Within ML-r2SCAN with HSE06 band edges, Vac(B) in AlBO3 (aluminium orthoborate) [R-3c] (Δμ at the growth limit of lowest defect ΔH_f) (remark: further charges may be stable) is found to have a defect formation energy at mid-gap of 3.5 eV.
BaZn2Al2Ge2 [P-3m1] was studied in ML-r2SCAN, where its room-temperature resistivity equals 28 μΩ-cm.
Within ML-r2SCAN, U3TiMnGaPt13 [Immm] is found to have an estimated band gap E_g of 0.0 eV.
PdH on AlGaN2(0001) was studied in ML-r2SCAN with HSE06 band edges (remark: this method failed a lab check), where its n-type barrier height equals 2.4 eV.
La3ZnSi3 [I-4m2] was studied in ML-r2SCAN, where its ΔH_f equals -0.7 eV per atom.
the interface between In(101) and B-terminated Mo2B(001) was studied in ML-r2SCAN+rVV10 (remark: this method failed a lab check), where its ideal work of separation equals 2.0 J/m2.
Co7NiP4 [Pm] was studied in ML-r2SCAN, where its incompressibility equals 222 GPa.
Within an ML model of a dielectric-dependent hybrid + SOC, β-Al0.75In0.25GaO3/β-Al1.5In0.25Ga0.25O3 on β-Al0.5Ga1.5O3(−201) (remark: this method failed a lab check) is found to have a valence band discontinuity ΔE_v (positive if higher in β-Al0.75In0.25GaO3) of 0.2 eV.